Estimates for ideal, clean interfaces

We ran estimated r2SCAN+rVV10 on the Y<sub>2</sub>BiO<sub>2</sub>(103)/WSi<sub>2</sub>(110) interface and found that its work of separation is 1.68 J/m².
When the SrTl(111)/Ba<sub>3</sub>SiO<sub>5</sub>(110) interface is calculated with estimated r2SCAN+rVV10 (remark: this method failed a lab check: work of separation), the work of separation is 1.2 J/m².